Machine-learning estimates, not calculations

{"formula": "hexagonal tantalum disulfide (0001)/tetragonal ditantalum silicide (112) interface", "xc": "estimated r2SCAN+rVV10", "work of separation W_sep [J m⁻²]": 2.57}
{"formula": "tetragonal SrGa4(101)/orthorhombic GaO2H(100) interface", "xc": "estimated r2SCAN+rVV10", "remark": "this method failed a lab check: work of separation", "work of separation W_sep [J m⁻²]": 0.82}